{"compound": "film of Au(100) on CdCN₂(011̄2)", "method": "ML-r2SCAN+rVV10 with HSE06 band edges", "remark": "this method failed a lab check", "n-type barrier height [eV]": 2.52}
{"compound": "film of PdCoO₂(0001) on AgGaSe₂(101)", "method": "ML-r2SCAN+rVV10 with HSE06 band edges", "remark": "this method failed a lab check", "n-type barrier height [eV]": 0.40}
{"compound": "film of Al(111) on ScAlN₂(100) [wurtzite (11-20)]", "method": "ML-r2SCAN+rVV10 with HSE06 band edges", "remark": "this method failed a lab check", "n-type barrier height [eV]": 1.55}
{"compound": "film of NbAu₂(112̄0) on NaRhO₂(101̄4)", "method": "ML-r2SCAN+rVV10 with HSE06 band edges", "remark": "this method failed a lab check", "n-type barrier height [eV]": 1.79}
{"compound": "Fm-3m NbN(100) on I-42m Cu2ZnGeS4(001)", "method": "ML-r2SCAN+rVV10 with HSE06 band edges", "remark": "this method failed a lab check", "n-type barrier height [eV]": 0.36}
{"compound": "film of RuB₂(110) on Mg₂Sn(111)", "method": "ML-r2SCAN+rVV10 with HSE06 band edges", "remark": "this method failed a lab check", "n-type barrier height [eV]": -0.01}
{"compound": "film of NiAs(101̄1) on MgAl₂O₄(111)", "method": "ML-r2SCAN+rVV10 with HSE06 band edges", "remark": "this method failed a lab check", "n-type barrier height [eV]": 3.68}
{"compound": "P-421c Pd4Se(110) on Ia-3 Ho2O3(110)", "method": "ML-r2SCAN+rVV10 with HSE06 band edges", "remark": "this method failed a lab check; 4f levels left out", "n-type barrier height [eV]": 2.69}
{"compound": "Pmmn Cu3Al(100) on Pnma GeSe(100)", "method": "ML-r2SCAN+rVV10 with HSE06 band edges", "remark": "this method failed a lab check", "n-type barrier height [eV]": 0.69}
{"compound": "film of Os(0001) on InAs(110), fit 2", "method": "ML-r2SCAN+rVV10 with HSE06 band edges", "remark": "this method failed a lab check", "n-type barrier height [eV]": -0.64}
{"compound": "film of Ir₄Si₅(001) on LiCl(100), fit 2", "method": "ML-r2SCAN+rVV10 with HSE06 band edges", "remark": "this method failed a lab check", "n-type barrier height [eV]": 3.63}
{"compound": "film of Rh(100) on PbS(100)", "method": "ML-r2SCAN+rVV10 with HSE06 band edges", "remark": "this method failed a lab check", "n-type barrier height [eV]": 0.02}
{"compound": "film of WC(101̄0) on Bi₂Te₃(0001)", "method": "ML-r2SCAN+rVV10 with HSE06 band edges", "remark": "this method failed a lab check", "n-type barrier height [eV]": -0.31}
{"compound": "film of Ag(111) on TeO₃(112̄0)", "method": "ML-r2SCAN+rVV10 with HSE06 band edges", "remark": "this method failed a lab check", "n-type barrier height [eV]": -0.05}
{"compound": "film of Sb₂Te(0001) on CdSnAs₂(110)", "method": "ML-r2SCAN+rVV10 with HSE06 band edges", "remark": "this method failed a lab check", "n-type barrier height [eV]": -0.23}
{"compound": "film of TmAu(110) on GeSe(100)", "method": "ML-r2SCAN+rVV10 with HSE06 band edges", "remark": "this method failed a lab check; 4f levels left out", "n-type barrier height [eV]": 0.41}
{"compound": "film of Rh(111) on B₆P(101̄1), fit 2", "method": "ML-r2SCAN+rVV10 with HSE06 band edges", "remark": "this method failed a lab check", "n-type barrier height [eV]": 1.68}
{"compound": "Fm-3m Pd(111) on Ibam Ba2ZnAs2(010)", "method": "ML-r2SCAN+rVV10 with HSE06 band edges", "remark": "this method failed a lab check", "n-type barrier height [eV]": 0.39}
{"compound": "film of MoP(0001) on NdAlO₃(101̄4)", "method": "ML-r2SCAN+rVV10 with HSE06 band edges", "remark": "this method failed a lab check; 4f levels left out", "n-type barrier height [eV]": 1.66}
{"compound": "Pmmn Cu3Al(100) on R-3m KPrTe2(10-14)", "method": "ML-r2SCAN+rVV10 with HSE06 band edges", "remark": "this method failed a lab check; 4f levels left out", "n-type barrier height [eV]": 0.55}
{"compound": "film of YSe(100) on zinc-blende BN(110)", "method": "ML-r2SCAN+rVV10 with HSE06 band edges", "remark": "this method failed a lab check", "n-type barrier height [eV]": 1.90}
{"compound": "film of SrHg(110) on SnTe(100), fit 4", "method": "ML-r2SCAN+rVV10 with HSE06 band edges", "remark": "this method failed a lab check", "n-type barrier height [eV]": 0.16}
{"compound": "I-4 Ti3Ge(110) on P42/mnm RuIn3(100)", "method": "ML-r2SCAN+rVV10 with HSE06 band edges", "remark": "this method failed a lab check", "n-type barrier height [eV]": 0.23}
{"compound": "P63/mmc VP(10-10) on F-43m GaP(110)", "method": "ML-r2SCAN+rVV10 with HSE06 band edges", "remark": "this method failed a lab check", "n-type barrier height [eV]": 1.20}